Surrogate-model predictions

compound & space group & system & functional & remark & result \\
\hline
2H-AlN & - & nearest-neighbor pair of tungsten replacing an aluminum atom and silicon in place of one nitrogen atom & estimated HSE06 & shallow levels aren't counted & distance of the +2/+1 level below the conduction band 3.07 eV \\
cubic Sc2O3 & Ia-3 & nearest-neighbour pair of a single S atom replacing O and the N-on-O substitution & estimated HSE06 & shallow levels aren't counted & energy of the +7/+5 transition below the conduction band bottom 5.29 eV \\